Estimates, from a fitted model

Columns: ML-estimated band gap [electronvolts]; ML-estimated volume per atom [Å³]
Sr₅Ga₄Se₄S₇: 2.84 25.1
Cmcm LaC₆N₉: 4.54 14.30
Sm₃MoO₆Cl₃: 3.10 15.32
ZnN₂: 3.22 12.82
Sr₂TeMoSe₆: 1.34 27.7
Cu₁.₅₂Ag₀.₀₈Zn₁.₂₅Sn₀.₉₈Se₄: 1.05 23.3
Lu(InSe2)3: 1.35 26.7
Cs₂SnI₁.₉Cl₄.₁: 2.55 35.5